Machine-learning estimates, not calculations

[ML-predicted r²SCAN+rVV10] hexagonal NbSe2 (0001) on top of rock-salt PaAs (100): work of separation per unit area = 1.64 J m-2
[ML-predicted r²SCAN+rVV10] cubic ScPt3 (110) on top of orthorhombic La2TiO5 (001) (remark: this method failed a lab check: work of separation): work of separation per unit area = 2.12 J m-2
[ML-predicted r²SCAN+rVV10] orthorhombic Ag3Sn (100) on top of cubic V3Sb (111): work of separation per unit area = 2.61 J m-2
[ML-predicted r²SCAN+rVV10] cubic Nb3Pt (100) on top of cubic ScAl3 (100): work of separation per unit area = 3.79 J m-2
[ML-predicted r²SCAN+rVV10] tetragonal MoO2 (100) on top of tetragonal La2O2Te (101) (remark: this method failed a lab check: work of separation): work of separation per unit area = 0.95 J m-2
[ML-predicted r²SCAN+rVV10] cubic LuS (100) on top of rhombohedral SrCN2 (11-20) (remark: this method failed a lab check: work of separation): work of separation per unit area = 0.89 J m-2
[ML-predicted r²SCAN+rVV10] interface between In (101) and baddeleyite-type HfO2 (001) (remark: this method failed a lab check: a work of adhesion's change between two substrates): interface separation energy = 0.66 J m-2
[ML-predicted r²SCAN+rVV10] rutile CoF2 (100) on top of TiO2 (101) (I4_1/amd): work of separation per unit area = 0.88 J m-2
[ML-predicted r²SCAN+rVV10] P63/mmc Ti(10-11) on Fm-3m CaF2(110) (remark: this method failed a lab check: work of separation): work of separation per unit area = 1.04 J m-2
[ML-predicted r²SCAN+rVV10] interface between Sr (111) and Zr-terminated SrZrO3 (010) (remark: this method failed a lab check: a work of adhesion's change between two substrates): interface separation energy = 1.16 J m-2
[ML-predicted r²SCAN+rVV10] cubic SrTl (100) on top of rock-salt LiF (100) (remark: this method failed a lab check: work of separation): work of separation per unit area = 0.45 J m-2
[ML-predicted r²SCAN+rVV10] interface between Ni (111) and NaTaO3 (120) (remark: this method failed a lab check: a work of adhesion's change between two substrates): interface separation energy = 1.12 J m-2